Estimated by a model fitted to DFT

formula; functional; remark; result
hexagonal Nb2GaC(0001) with a rhombohedral Ti5Al2C3(0001) overlayer; estimated r2SCAN+rVV10; -; work of interfacial separation 4.99 J/m2
film of Tl(0001) on Mo-terminated MoB2(0001); estimated r2SCAN+rVV10; this method has passed no lab check, and failed one on pairs that react; work of separation (WoS) 2.24 J/m2